Calculated results with some random noise added

| Crystal | Case | Theory | Binding energy of the neutral pair [eV] |
|---|---|---|---|
| 4H-SiC | first-neighbour pair formed by the S_C substitutional defect and O on the C sublattice | approximate HSE06 | 1.11 |